Approximate values from a learned model

With ML-r2SCAN+rVV10 with HSE06 band edges, we obtain for a S antisite on the P site in ZnIn$_4$P$_4$S (space group R3m, No. 160) (under the most favorable growth conditions for the defect) (remark: further charges may be stable) a formation energy with Fermi level in mid gap of -0.2 eV.
With an ML model of the study of a defect (r2SCAN, against HSE06's band edges), we obtain for interstitial H in InGa7As8 (space group F-43m) (remark: further charges may be stable) a defect's formation energy in mid-gap, under the growth that favours it of 2.0 eV.
With ML-r2SCAN+rVV10 with HSE06 band edges, we obtain for a Mg substitutional on Al in ordered In$_{0.5}$Al$_{0.5}$Sb (space group R3m, No. 160) (under the most favorable growth conditions for the defect) (remark: further charges may be stable) a formation energy with Fermi level in mid gap of 0.0 eV.
Calculations on an As substitutional on P in ZnSnP$_{14}$ (space group Pnma, No. 62) (under the most favorable growth conditions for the defect) with ML-r2SCAN with HSE06 band edges (remark: further charges may be stable) yield a formation energy with Fermi level in mid gap of 0.0 eV.
Calculations on a F substitutional on S in SrB$_2$S$_4$ (space group Cccm, No. 66) (under the most favorable growth conditions for the defect) with ML-r2SCAN+rVV10 with HSE06 band edges (remark: further charges may be stable) yield a formation energy with Fermi level in mid gap of 1.6 eV.
With ML-r2SCAN+rVV10 with HSE06 band edges, we obtain for an Ag vacancy defect in KLiAgPS$_4$ (space group C2/c, No. 15) (under the most favorable growth conditions for the defect) (remark: further charges may be stable) a formation energy with Fermi level in mid gap of -0.4 eV.
With ML-r2SCAN+rVV10 with HSE06 band edges, we obtain for a Sn substitutional on Bi in BiInS$_3$ (space group Pnma, No. 62) (under the most favorable growth conditions for the defect) (remark: further charges may be stable) a formation energy with Fermi level in mid gap of 0.5 eV.
With ML-r2SCAN+rVV10 with HSE06 band edges, we obtain for an Al substitutional on Mg in MgGa$_2$Se$_2$S$_2$ (space group R-3m, No. 166) (under the most favorable growth conditions for the defect) (remark: further charges may be stable) a formation energy with Fermi level in mid gap of -0.5 eV.
Calculations on a Cs vacancy defect in UCs$_{2}$F$_{8}$ (space group I4/mmm, #139) (at the allowed chemical potentials that minimize its formation energy) with ML-r2SCAN with HSE06 band edges (remark: further charges may be stable) yield a formation energy with Fermi level in mid gap of 1.4 eV.
Calculations on Bi vacancy in CaBi6O4(PO4)4 (space group P-1) (in the growth that favours it most) with ML-r2SCAN with HSE06 band edges (remark: further charges may be stable) yield a formation energy with Fermi level in mid gap of 1.1 eV.
With ML-r2SCAN with HSE06 band edges, we obtain for interstitial As in Be$_2$ZnAs$_2$ (space group P-4m2, No. 115) (under the most favorable growth conditions for the defect) (remark: further charges may be stable) a formation energy with Fermi level in mid gap of 3.3 eV.
With an ML model of the study of a defect (r2SCAN, against HSE06's band edges, with one trapped carrier's self-interaction removed), we obtain for interstitial K in SrNbVO$_6$ (space group P2$_1$2$_1$2$_1$, No. 19) (remark: further charges may be stable) a defect's formation energy in mid-gap, under the growth that favours it of 0.9 eV.
With ML-r2SCAN+rVV10 with HSE06 band edges, we obtain for interstitial S in C7H6O3S (space group P21/c) (in the growth that favours it most) (remark: further charges may be stable) a formation energy with Fermi level in mid gap of 0.8 eV.
Calculations on a F substitutional on S in ordered ZnSe$_{0.75}$S$_{0.25}$ (space group R3m, No. 160) (under the most favorable growth conditions for the defect) with ML-r2SCAN with HSE06 band edges (remark: further charges may be stable) yield a formation energy with Fermi level in mid gap of 1.0 eV.
Calculations on interstitial Al in Al$_{3}$BiTe$_{6}$ (space group P2$_{1}$/m, #11) (at the allowed chemical potentials that minimize its formation energy) with ML-r2SCAN+rVV10 with HSE06 band edges (remark: further charges may be stable) yield a formation energy with Fermi level in mid gap of 1.3 eV.
Calculations on As on Te's site in Ag2InAlTe4 (space group I-4) (in the growth that favours it most) with ML-r2SCAN+rVV10 with HSE06 band edges (remark: further charges may be stable) yield a formation energy with Fermi level in mid gap of 0.6 eV.
With ML-r2SCAN+rVV10 with HSE06 band edges, we obtain for Se on S's site in WMoSe2S2 (space group P-6m2) (in the growth that favours it most) (remark: further charges may be stable) a formation energy with Fermi level in mid gap of -0.1 eV.
With ML-r2SCAN with HSE06 band edges, we obtain for an Al substitutional on Ge in Ca$_2$Ge$_3$O$_8$ (space group C2/m, No. 12) (under the most favorable growth conditions for the defect) (remark: further charges may be stable) a formation energy with Fermi level in mid gap of 0.5 eV.
With ML-r2SCAN with HSE06 band edges, we obtain for a Zn substitutional on Sc in Sc$_3$InS$_6$ (space group R3, No. 146) (under the most favorable growth conditions for the defect) (remark: further charges may be stable) a formation energy with Fermi level in mid gap of 0.8 eV.
Calculations on V on Ag's site in Ag3Cu3P2S8 (space group P1) with an ML model of the study of a defect (r2SCAN, against HSE06's band edges) (remark: further charges may be stable) yield a defect's formation energy in mid-gap, under the growth that favours it of 2.3 eV.
With an ML model of the study of a defect (r2SCAN, against HSE06's band edges), we obtain for a Cu substitutional on Ca in Ca$_2$LaAl$_3$Sn$_2$O$_{12}$ (space group I4$_1$/acd, No. 142) (remark: further charges may be stable) a defect's formation energy in mid-gap, under the growth that favours it of 1.2 eV.
With ML-r2SCAN with HSE06 band edges, we obtain for a Mg vacancy defect in MgSnO$_3$ (space group R-3, No. 148) (under the most favorable growth conditions for the defect) (remark: further charges may be stable) a formation energy with Fermi level in mid gap of 3.5 eV.
With ML-r2SCAN+rVV10 with HSE06 band edges, we obtain for a P vacancy defect in AgScP$_2$S$_6$ (space group P-31c, No. 163) (under the most favorable growth conditions for the defect) (remark: further charges may be stable) a formation energy with Fermi level in mid gap of 2.2 eV.
Calculations on a F substitutional on Se in Ga$_2$Se$_3$ (space group Cc, No. 9) with an ML model of the study of a defect (r2SCAN, against HSE06's band edges) (remark: further charges may be stable) yield a defect's formation energy in mid-gap, under the growth that favours it of 1.1 eV.
With ML-r2SCAN+rVV10 with HSE06 band edges, we obtain for a Hg antisite on the Te site in ordered Zn$_{0.5}$Hg$_{0.5}$Te (space group Pmn2$_1$, No. 31) (under the most favorable growth conditions for the defect) (remark: further charges may be stable) a formation energy with Fermi level in mid gap of 1.5 eV.
Calculations on a Zn antisite on the Be site in ZnBeS$_2$ (space group I-42d, No. 122) (under the most favorable growth conditions for the defect) with ML-r2SCAN with HSE06 band edges (remark: further charges may be stable) yield a formation energy with Fermi level in mid gap of 0.1 eV.
Calculations on a Mn substitutional on Ta in TaNbO$_5$ (space group P2$_1$/c, No. 14) with an ML model of the study of a defect (r2SCAN, against HSE06's band edges, with one trapped carrier's self-interaction removed) (remark: further charges may be stable) yield a defect's formation energy in mid-gap, under the growth that favours it of 1.2 eV.
With ML-r2SCAN with HSE06 band edges, we obtain for interstitial Sr in ordered Sr$_{0.8}$Ca$_{0.2}$O (space group I4/m, No. 87) (under the most favorable growth conditions for the defect) (remark: further charges may be stable) a formation energy with Fermi level in mid gap of 3.5 eV.
Calculations on a Cr substitutional on Zn in ordered ZnS$_{0.75}$Se$_{0.25}$ (space group P-43m, No. 215) (under the most favorable growth conditions for the defect) with ML-r2SCAN+rVV10 with HSE06 band edges (remark: further charges may be stable) yield a formation energy with Fermi level in mid gap of 1.0 eV.
Calculations on Br on Se's site in Mg2HgSe3 (space group Cc) (in the growth that favours it most) with ML-r2SCAN+rVV10 with HSE06 band edges (remark: further charges may be stable) yield a formation energy with Fermi level in mid gap of 0.2 eV.
Calculations on Mn on Ga's site in CuGa2AsSe2 (space group I-4m2) (in the growth that favours it most) with ML-r2SCAN with HSE06 band edges (remark: further charges may be stable) yield a formation energy with Fermi level in mid gap of 0.4 eV.
With ML-r2SCAN+rVV10 with HSE06 band edges, we obtain for an O substitutional on Sb in KCdSb (space group P4/nmm, No. 129) (under the most favorable growth conditions for the defect) (remark: further charges may be stable) a formation energy with Fermi level in mid gap of 1.7 eV.